Estimates, from a fitted model

Columns: ML-estimated melting point [K]; ML-estimated formation enthalpy [eV/atom]; ML-estimated atomic volume [Å³]; ML-estimated highest zone-center phonon frequency [cm⁻¹]; ML-estimated thermal conductivity k [W/(m K)]
Ag2Mn 1200 0.02 16.9 186 54
Tb26Pt8In9 1600 -0.83 26 180 5.4
Zr3Sb 2000 -0.63 22 242 7.3
K3RhF6 [Fm-3m] 1100 -2.60 16.7 554 1.33
CuI2 650 -0.23 32 184 1.48
Nb2.15Ge1.85 2100 -0.50 16.5 324 10.7
GdZnSiP3 1500 -0.80 20 468 2.89
GeC2S2N2 [P-1, #2] 490 0.21 19.8 2046 2.95
AgPt4 1700 0.02 15.2 189 49.5
LiSeZrN 1800 -1.65 15.8 579 4.22
PrMg3Sc4Al8Hg3 1300 -0.42 20 338 23.9
Na8PbO6 1200 -1.52 13.7 469 3.50
Rb2HgI4 640 -1.13 46 153 0.424
P6I4O2 600 -0.46 29 920 2.07
Cs3K4Bi2W2Cl21 740 -1.58 30 362 0.412
BaAgF3 [Pm-3m, #221] 1100 -2.88 17.3 365 1.24
ZrI5 [C2/m] 670 -0.90 42 235 0.68
TaBe2 2300 -0.25 11.3 760 37.7
BAs5Se14 550 -0.11 27 554 1.01
Zn2TeS 1500 -0.79 24 309 5.2
K2CdGeTe4 980 -0.68 33 230 0.67
CdCu2Pd 1200 -0.21 14.3 221 155
Rh3Ir 2200 -0.01 13.8 229 140
Na2CdBr4 [Pnma, #62] 720 -1.53 29 201 0.70
EuZr5 1600 -0.06 26 186 11.3
LaRuZn 1200 -0.34 21 236 6.1
LiMg4B3N6 1600 -1.04 11.0 1813 6.1
Pd3N 1300 0.08 12.6 577 16.3
Li3LaGa3Br15 620 -1.46 31 339 0.63
HoIn4 1000 -0.38 25 153 32.8